Estimated by a model fitted to DFT

At the surrogate r2SCAN+rVV10 level, Cu(100) [Fm-3m] on top of Ca2Nb2O7(110) [Fd-3m] (remark: this method failed a lab check: work of separation) shows a work of separation of 0.8 J m-2.